Estimates, from a fitted model

For each compound: ML-estimated electron affinity χ [eV]; ML-estimated shear modulus [GPa]; ML-estimated fundamental band gap [eV]; ML-estimated Debye temperature [K]; ML-estimated thermal conductivity [W/(m K)]
SrFe2Cu2SnS6: 4.05 25 1.21 269 1.18
Cd2 Se2 Te3 Zn3: 3.92 20 1.83 204 1.88
Ag2 C4 N5 Rb1 S2: 2.36 5.8 4.01 155 0.90
Sn0.2987Ge0.6969Te: 4.10 16 0.52 191 1.08
Ge1 Hg1 S6 Zn3: 4.38 25 2.62 268 1.13
Li2PC4Cl5F12: 3.36 4.3 5.03 186 1.22
Hf1.8Zr1.2N4: 2.56 140 1.51 512 4.24
BaGa4Te3S8: 3.68 18 2.23 227 0.87
Br5 Cs1 Ge1 K2: 2.25 6.6 3.20 135 0.360
Ag2GeSe4Zn: 4.83 17 1.61 197 0.59
SrMn2Zn6As6: 3.56 36 0.78 277 2.78
RbZnAu3C6N6: 3.09 10 3.73 171 1.59
B4 Br2 Cu1 H8 N8: 4.06 12 2.68 304 2.97
GeH6CBr3N: 3.25 5.2 2.85 175 0.96
Ca0.99Mg0.01Se: 2.33 36 4.14 324 8.6
Br4 Li1 Pr1: 2.93 11 4.99 176 0.69
Zn0.9Co0.1Se: 4.32 27 2.51 265 4.08
Lu2 Se3: 3.22 29 2.41 216 3.08
Pr0.75La0.25N: 2.58 65 1.23 366 2.40
Cs6 P3 Yb1: 1.22 7.4 0.91 121 0.56
Li0.51Te0.49: 3.51 11 1.09 195 2.48
SnH5CN2Cl3: 3.41 6.0 3.42 200 1.09
As0.44P0.56: 4.01 22 0.22 255 11.6
Au1 Cu2 I3: 3.09 12 2.58 139 0.73
SnH6CNF3: 2.39 8 4.84 251 1.07
SiInH3Cl3CN: 3.09 5.9 3.93 188 1.18
P7 Re3: 4.67 140 0.61 557 17.6
H2 Mn1 (space group Pnma, no. 62): 2.34 47 3.04 537 11.5
Pb0.5Sr0.5S: 2.46 30 1.95 236 1.35
Gd4 N7: 2.84 74 1.17 377 5.1
As2 Ba3: 1.83 16 0.85 175 0.89